Approximate values from a learned model for possibly hypothetical materials (not first-principles results):

ML-r2SCAN+rVV10 gives monoclinic GaTlBr4 (P2/c, #13) a gap slope with pressure of -165 meV/GPa.

ML-r2SCAN predicts that tetragonal CaBa2SO6 (I4/m, #87) has a gap slope with pressure of 49 meV/GPa.

ML-r2SCAN gives LiBiH8S2N2O8 (Cc) a gap slope with pressure of 27 meV/GPa.

ML-r2SCAN predicts that rhombohedral Ba2TiO6S (R3, #146) has a gap slope with pressure of -25 meV/GPa.

ML-r2SCAN+rVV10 predicts that monoclinic RuTeS4 (P2/m, #10) has a gap slope with pressure of -55 meV/GPa.

ML-r2SCAN+U predicts that monoclinic ZrTiCa2O6 (P21/c, #14) has a gap slope with pressure of 14 meV/GPa.

ML-r2SCAN predicts that monoclinic NiCuV2Ti4O14 (C2/c, #15) has a gap slope with pressure of -7 meV/GPa.

ML-r2SCAN predicts that monoclinic MgCrO4 (C2/c, #15) has a gap slope with pressure of -20 meV/GPa.